Surrogate-model predictions

β-Ga2O3 (C2/m, no. 12), complex formed by a vanadium interstitial and a substitutional indium impurity at the gallium site by estimated HSE06 hybrid DFT (remark: shallow levels aren't counted) => charge-state transition level (+/0) referenced to the VBM 3.9 eV
Hf0.5Zr0.5O2 in hafnia's polar orthorhombic form, with Hf and Zr in alternate (001) planes, Ta at a site normally held by Zr and the Al-on-Zr substitution on neighbouring sites by surrogate HSE06 (remark: shallow levels aren't counted) => +2/+1 thermodynamic level (from VBM) 0.42 eV
hexagonal La2O3, first-neighbour pair formed by the C-on-La substitution and the Mg-on-La substitution by surrogate HSE06 (remark: shallow levels aren't counted) => ε(+1/0) referenced to the valence band edge 0.96 eV
diamond-cubic Ge (Fd-3m), nearest-neighbor pair of interstitial Cl and substitutional S on the Ge sublattice by ML-HSE06 (remark: shallow levels aren't counted) => ε(+1/0) − E_V 0.66 eV
monoclinic ZrO2 (P21/c), single C atom replacing Zr directly beside La at a site normally held by Zr by ML-estimated HSE06 (remark: shallow levels aren't counted) => -3/-5 thermodynamic level (from VBM) 4.95 eV
bulk 2H-MoS2, first-neighbour pair formed by a single N atom replacing S and the Ag_Mo substitutional defect by ML-predicted HSE06 (remark: shallow levels aren't counted) => energy of the +1/0 transition above the valence band top 0 eV
monoclinic HfO2, first-neighbour pair formed by As occupying one Hf site and one Sn atom in place of a host Hf atom by ML-predicted HSE06 (remark: shallow levels aren't counted) => position of the +1/-1 level above the VBM 3.28 eV
hafnon, HfSiO4, F_O-Zn_Si complex by estimated HSE06 (remark: shallow levels aren't counted) => position of the -1/-3 level above the VBM 6.59 eV
diamond (C), Si on the C site paired with a C_i interstitial by ML-HSE06 (remark: shallow levels aren't counted) => 0/-1 level, VBM-referenced 3.33 eV
zinc-blende SiGe (F-43m), Al on Ge's site next to a vacancy of Ge, an ordered alloy by ML-predicted HSE06 (remark: shallow levels aren't counted) => transition level above valence band (0/-1) 0.23 eV
alpha-quartz GeO2, nearest-neighbor pair of a La atom occupying a Ge site and Cu substituting for Ge by surrogate HSE06 (remark: shallow levels aren't counted) => transition level above valence band (-3/-4) 4.81 eV
β-Si3N4, Mg on Si's site next to interstitial Li by surrogate HSE06 (remark: shallow levels aren't counted) => E(0/-1) − E_VBM 0.77 eV
crystalline InGaZnO4, with Ga and Zn ordered in rows, single Y atom replacing Zn immediately neighbouring Fe on the In sublattice by estimated HSE06 (remark: shallow levels aren't counted) => transition level above valence band (+1/0) 2.21 eV
BN (F-43m), In on the B sublattice adjacent to substitutional Hf on the B site by estimated HSE06 (remark: shallow levels aren't counted) => thermodynamic charge transition level (0/-1) from the valence band 4.98 eV
bixbyite In2O3 (Ia-3), extra, interstitial O atom beside F in place of one O atom by ML-predicted HSE06 (remark: shallow levels aren't counted) => (+1/-1) level measured from the valence band maximum 1.63 eV
zinc-blende ZnTe, I_Te-Ti_Zn complex by surrogate HSE06 (remark: shallow levels aren't counted) => E(+1/0) − E_VBM 1.79 eV
zircon-type ZrSiO4, first-neighbour pair formed by interstitial F and substitutional S on the O site by ML-predicted HSE06 (remark: shallow levels aren't counted) => position of the +2/+1 level above the VBM 1.53 eV
cuprite Cu2O, substitutional Br on the O site and the V_Cu defect side by side by surrogate HSE06 (remark: shallow levels aren't counted) => 0/-1 level, VBM-referenced 1.88 eV
α-Al2O3, interstitial C next to interstitial H by surrogate HSE06 (remark: shallow levels aren't counted) => ε(+5/+3) − E_V 1.67 eV
4H-SiC, Mg_C substitution beside Cl at a C site by ML-estimated HSE06 (remark: shallow levels aren't counted) => +3/+2 level, VBM-referenced 0.5 eV
α-quartz SiO2, P occupying one Si site immediately neighbouring Nb on the Si sublattice by ML-HSE06 (remark: shallow levels aren't counted) => thermodynamic charge transition level (+2/+1) from the valence band 3.37 eV
wurtzite GaN (P63mc), Re on Ga's site next to interstitial vanadium (V, which isn't a vacancy) by ML-HSE06 hybrid DFT (remark: shallow levels aren't counted) => charge-state transition level (2+/3+) referenced to the VBM 1.26 eV
diamond cubic Si (Fd-3m), one Pd atom in place of a host Si atom and the Te_Si substitutional defect side by side by ML-predicted HSE06 (remark: shallow levels aren't counted) => thermodynamic charge transition level (+1/0) from the valence band 0.69 eV
wurtzite AlN, N atom at an interstitial site beside Sr on the Al site by estimated HSE06 (remark: shallow levels aren't counted) => thermodynamic charge transition level (+2/+1) from the valence band 1.05 eV